Output of a DFT surrogate (not simulated directly).

compound	space group	system	functional	remark	result
Hg2VO4	#14	-	ML-r²SCAN+U	without LO-TO splitting	top zone-centre optical mode 903 cm-1
TaPd5Cu2	#139	-	ML-DFT-r2SCAN	-	estimated bandgap 0.0 eV
BaCd2SnC	#123	-	ML-r²SCAN+rVV10	-	Drude plasma energy ħΩ_p 3.6 eV
ZnSc10Te16	#160	-	ML-DFT-r2SCAN	-	lattice contribution to the thermal conductivity at 300 K (directional average, single isotope per element, r2SCAN + BTE) 2.1 W/m·K
WIr3	#194	-	ML-DFT-r2SCAN	without LO-TO splitting	top zone-centre optical mode 200 cm-1
Ni2Rh3	#164	Rh hopping between interstitial positions, path: the easiest	ML-r²SCAN on a learned potential's paths	-	migration energy ΔEm 0.5 eV
monolayer α-In2Se3 (tetrahedral In down) on Hf(0001)	-	-	ML-r²SCAN+rVV10	-	Wad (unrelaxed) 5.6 J/m2
Ba2RhN2 (110)	#139	-	ML-DFT-r2SCAN	-	surface energy per unit area 0.4 J/m2
LuRh2 (110)/HfSiO4 (101), fit 3	-	-	ML-r²SCAN+rVV10 with HSE06 band edges	this method failed a lab check	Ec − EF at the interface 2.8 eV
Ga2Te3	#9	Zn dopant on a Ga site (Zn_Ga)	ML-DFT-HSE06	further charges may be stable	E(0/-) - E_VBM 0.0 eV
a-SiO2/Ru3Mo interface	-	-	ML-DFT-r2SCAN	a learned potential made the glass	W_sep (unrelaxed) 1.1 J/m2
TmNaO2	P63/mmc	-	ML-DFT-r2SCAN	-	effective mass of electrons 0.5 mₑ
SbAsSe3	Pnma	(001) surface, from the bulk band edges	ML-DFT-HSE06	-	VBM depth below vacuum 5.3 eV
TiB/Cd2SeTe (001) contact	-	-	ML-DFT-r2SCAN	-	interfacial energy σ 0.9 J/m2
Y2Cu2Pb	#127	-	ML-DFT-r2SCAN	-	ΔEf -0.4 eV/atom
Co (10-10)–1L-PdS2 interface	-	-	ML-r²SCAN+rVV10	-	Wad (unrelaxed) 2.9 J/m2
Y5Bi2O9F	#2	-	ML-DD-r²SCANH with spin-orbit coupling	-	estimated bandgap 1.8 eV
bilayer TaSe3	-	-	ML-r²SCAN+rVV10	this method failed a lab check	energy per unit area required to separate the layers 0.38 J/m2
Ra2SrO3	Immm	-	ML-DFT-r2SCAN	-	effective mass of electrons 0.5 mₑ
Sr(NH2)2	#14	-	ML-HSE06+D3	-	estimated bandgap 3.9 eV
ScSb (100)/YScO3 (001)	-	-	ML-r²SCAN+rVV10 with HSE06 band edges	this method failed a lab check	Ec − EF at the interface 2.9 eV
TiW2O7	#7	O diffusion via vacancies, ion charge: -2, path: the easiest	ML-r²SCAN on a learned potential's paths	-	migration energy ΔEm 1.2 eV
Ru (0001) on a PdSi (011) substrate	-	-	ML-r²SCAN+rVV10	this method failed a lab check	reversible work per unit area to separate the interface into two free surfaces 3.8 J/m2
TiFeCoP2	#148	-	ML-DFT-r2SCAN	-	Drude plasma energy ħΩ_p 1.7 eV